Machine-learning estimates, not calculations

diamond cubic Si (Fd-3m), nearest-neighbor pair of a C interstitial and a missing Si atom
functional: ML-predicted HSE06
remark: shallow levels aren't counted
transition level for +1/0 relative to the VBM: 0.27 eV

monoclinic HfO2, Ca_Hf-Na_Hf complex
functional: ML-HSE06
remark: shallow levels aren't counted
-1/-3 charge-state transition energy above the VBM: 1.55 eV

HfZrO4 (Pc), W at a site normally held by Hf directly beside one Fe atom in an interstitial position, an ordered alloy
functional: estimated HSE06
remark: shallow levels aren't counted
(0/-1) level measured from the valence band maximum: 4.61 eV

α-Al2O3, one Ta atom in place of a host Al atom immediately neighbouring the Cu interstitial
functional: estimated HSE06
remark: shallow levels aren't counted
0/-1 thermodynamic level (from VBM): 6.75 eV

sphalerite-type CdTe, lithium at a cadmium site next to a tellurium interstitial
functional: ML-estimated HSE06
remark: shallow levels aren't counted
E(+1/0) − E_VBM: 0.52 eV

α-quartz SiO2, nearest-neighbor pair of Sb replacing a Si atom and Al replacing a Si atom
functional: ML-estimated HSE06
remark: shallow levels aren't counted
energy of the 0/-2 transition above the valence band top: 5.71 eV

3C-SiC (F-43m), H interstitial next to the Cl_C substitutional defect
functional: ML-predicted HSE06
remark: shallow levels aren't counted
+2/+1 ionization level above the VBM: 1.71 eV